Estimated by a model fitted to DFT

crystal; method; remark; work of separation [J/m²]
L12 HfIr3(110) deposited on tetragonal Ga2Te5(101); ML-estimated r2SCAN+rVV10; this method failed a lab check: work of separation; 2.91
tetragonal Pd4Se(001) deposited on tetragonal HfO2(100); ML-estimated r2SCAN+rVV10; this method failed a lab check: work of separation; 1.51
Ce(001) on Mo2C(111) (ζ-Fe2N structure); ML-estimated r2SCAN+rVV10; this method has passed no lab check, and failed one on pairs that react; 3.72
bcc V(111) deposited on tetragonal LiOH(001); ML-estimated r2SCAN+rVV10; this method failed a lab check: work of separation; 1.15
WC-type ZrTe(10-11) deposited on tetragonal Ba2Nb5O9(001); ML-estimated r2SCAN+rVV10; -; 1.71
Fd-3m ZrMo2(100) on C2/m TaTe2(20-1); ML-estimated r2SCAN+rVV10; -; 2.03
monoclinic Ta2Se3(10-1) deposited on anti-ThCr2Si2-type Gd2BiO2(101); ML-estimated r2SCAN+rVV10; -; 0.72
bcc W(100) deposited on monoclinic Ir4Si5(100); ML-estimated r2SCAN+rVV10; -; 4.76
Ir(111) on KMgF3(110) (cubic perovskite structure); ML-estimated r2SCAN+rVV10; this method failed a lab check: a work of adhesion's change between two substrates; 0.53
trigonal Zr5Te6(11-20) deposited on orthorhombic Sr2SnS4(100); ML-estimated r2SCAN+rVV10; this method failed a lab check: work of separation; 0.98
P42/mnm CrO2(101) on I4/mmm In(001); ML-estimated r2SCAN+rVV10; -; 1.5
hexagonal Ru(0001) deposited on hexagonal CaAgAs(10-10); ML-estimated r2SCAN+rVV10; this method failed a lab check: work of separation; 2.86